Estimated by a model fitted to DFT

Q: What does estimated r2SCAN+rVV10 give for CuSe2(010) grown on HoRh(100)?
A: The work of separation is 3.46 J/m².

Task: estimate the estimated r2SCAN+rVV10 result for Li3Sb(111) grown on CdAs2(100).
Answer: work of separation 1 J/m²